Rough figures, taken from calculations and perturbed at random.

The approximate r²SCAN+rVV10 number for the ideal work of separation of orthorhombic YAlO₃(001) on an orthorhombic GeSe(001) substrate is about 0.75 J m⁻².
Going by approximate r²SCAN+rVV10, the ideal work of separation for Ag(111) on TaSi2(10−11) (C40 structure) should be 2.41 J m⁻².
If you need the ideal work of separation for orthorhombic Si₂CN₄(100) on a trigonal Li₂ZrF₆(101̄0) substrate, approximate r²SCAN+rVV10 gives 1.0 J m⁻².
The approximate r²SCAN+rVV10 ideal work of separation for cubic ScNiBi(110) on a monoclinic As₂Se₃(010) substrate is 0.9 J m⁻².
The value we adopt for the approximate r²SCAN+rVV10 ideal work of separation of cubic YN(100) on a rhombohedral LaAlO₃(011̄2) substrate is about 0.82 J m⁻².
[approximate r²SCAN+rVV10] The ideal work of separation for cubic BaZrO₃(110) on a cubic MgSc₂S₄(110) substrate is 1.99 J m⁻².
The entry for cubic TiW(110) [bcc (110)] on a tetragonal HfSiO₄(101) substrate (remark: this method failed a lab check: work of separation) records the approximate r²SCAN+rVV10 ideal work of separation as about 2.22 J m⁻².
The predicted ideal work of separation for tetragonal V₅Si₃(100) on a cubic Ca₃SnO(100) substrate (remark: this method failed a lab check: work of separation), using approximate r²SCAN+rVV10, is about 2.28 J m⁻².
Q: What is the approximate r²SCAN+rVV10 ideal work of separation for TiSi₂(010) [Cmcm] on a cubic ZrN(100) substrate? A: about 2.48 J m⁻².
If you need the ideal work of separation for TiSi(210) covered by Ag(111), approximate r²SCAN+rVV10 gives about 1.63 J m⁻².
The approximate r²SCAN+rVV10 value of the ideal work of separation for orthorhombic Sr₂Ta₂O₇(010) on an orthorhombic Ca₂SiO₄(100) substrate is about 1.03 J m⁻².
For a system consisting of V-terminated V₃Si(111) covered by Sb(0001), the approximate r²SCAN+rVV10 ideal work of separation is 2.72 J m⁻².
